Estimated by a model fitted to DFT

## 4H-SiC [P63mc], 1NN complex of a single P atom replacing Si with substitutional Ag on the Si site
ML-estimated HSE06 results
remark: shallow levels aren't counted
0/-1 charge-state transition energy above the VBM: 1.29 eV

## monoclinic HfO2, complex of Ta replacing a Hf atom and an extra, interstitial Mn atom
ML-HSE06 results
remark: shallow levels aren't counted
+2/+1 thermodynamic level (from VBM): 3.18 eV

## silicon, Cu_i interstitial beside Pt in place of one Si atom
ML-predicted HSE06 results
neutral binding energy: 1.04 eV